# Output of a DFT surrogate for possibly hypothetical materials (not first-principles results)

ML-r2SCAN with HSE06 band edges run on Ca₄TiN₄ in Cmcm, substitutional carbon impurity at the nitrogen site (C_N), at the chemical potential limit most favorable to the defect (remark: further charges may be stable) finished: formation energy in the -1 charge state with the Fermi level at the valence band maximum = 2.93 eV
ML-r²SCAN run on α-calcium pyrophosphate finished: predicted lowest direct bandgap = 6.20 eV
ML-r2SCAN shifted to the HSE06 gap run on AgSrGdS3 in Pnma finished: n at 589 nm = 2.60
ML-r2SCAN+rVV10 with HSE06 band edges run on Fm-3m ErAs(100) on P63mc MgTe(11-20) (remark: this method failed a lab check; 4f levels left out) finished: Schottky barrier Φ_p = 1.36 eV
ML-r²SCAN run on SrRh₄Si₄ in P4₂/nmc finished: interband ε_2 at 0.5 eV = 52
ML-r²SCAN run on GaCu₂O₄ in I4₁/a finished: elastic constant C12 = 123 GPa
ML-r²SCAN run on PdSeO₄ (palladium selenate) in C2/c finished: ionic part of the relative permittivity = 1.44
ML-r²SCAN run on Ta₂SiC in R-3m finished: transverse wave speed c_T = 3.08 km s⁻¹
ML-r2SCAN+rVV10 run on CaSnBi in Cmcm finished: volume per atom = 28.9 Å³ per atom
ML-HSE06 run on Ba₂YAuTe₅ in Cmc2₁ finished: predicted lowest direct bandgap = 0.54 eV
ML-r2SCAN+rVV10 run on Y₆Ho₄As₅ in P3m1 finished: transverse contraction ratio = 0.242
ML-r²SCAN run on ScPtGa4 in Cmcm finished: volume per atom = 17.2 Å³ per atom